These notes report only estimates from a machine-learned model of what the named methods would give, not calculations or measurements. Some random noise has been added.

Our ML-predicted HSE estimate of the pairing energy for neutral defects (energy released on pairing) for a substitutional vanadium impurity complexed with titanium in an interstitial position in diamond cubic Si (#227) is 2.3 eV.
The interstitial trapping energy that ML-predicted HSE assigns to an interstitial Fe atom held at the dopant-decorated vacancy B3V in Ge (remark: all defects neutral) is 3.9 eV.
ML-predicted HSE binding energy for neutral pair from neutral constituents (> 0 is attractive) for the C-Y pair (C_Ge–Y_Ge) in α-germanium: about 1.5 eV.
Our ML-predicted HSE estimate of the binding energy of the added interstitial for the defect in diamond cubic silicon (#227) made by adding an extra Ag atom between lattice sites to the dopant-decorated vacancy N3V (remark: all defects neutral) is 3.3 eV.
Method: ML-predicted HSE; property: E_bind (positive = bound) for neutral pair from neutral constituents; structure: In_Ge–O_Si in zinc-blende Si0.5Ge0.5 (F-43m, modeled as an ordered alloy); value: 1.8 eV.
Modelling the (Oᵢ + Scᵢ) complex in zinc-blende SiGe (F4̄3m, chemically ordered alloy) with ML-predicted HSE, one finds that the binding energy E_b (neutral defects, energy released on pairing) is about 1.3 eV.
